Estimated by a model fitted to DFT

α-Al2O3, P on O's site next to interstitial Co; ML-HSE06 (remark: shallow levels aren't counted); transition level above valence band (+3/+2) 1.81 eV
monoclinic HfO2, extra, interstitial hydrogen atom beside hafnium replacing an oxygen atom; ML-predicted HSE06; binding energy (attraction positive) for Hf_O(-1) + H_i(-1) → Hf_O–H_i(-2) 0.77 eV
4H-SiC, As_C-S_C complex; estimated HSE06 (remark: shallow levels aren't counted); transition level above valence band (+2/+1) 2.32 eV